Neural-network predictions for real and hypothetical materials (not calculations):

ML-r²SCAN predicts that Ti₄Fe₂Ga₂Ge₄C₃(010) surface (space group Cmc2₁, orthorhombic) has a work function of 4.41 eV.